Surrogate-model predictions

compound & method & remark & work of separation [J/m²] \\
\hline
MgO$_{2}$H$_{2}$(0001) [P$\bar{3}$m1]/Sr$_{3}$V$_{2}$O$_{8}$(0001) [R$\bar{3}$m] stack & ML-r2SCAN+rVV10 & - & 0.97 \\
Mo$_{3}$Ga(100) [Pm$\bar{3}$n]/PbSe(100) [Fm$\bar{3}$m] stack & ML-r2SCAN+rVV10 & this method failed a lab check: work of separation & 2.02 \\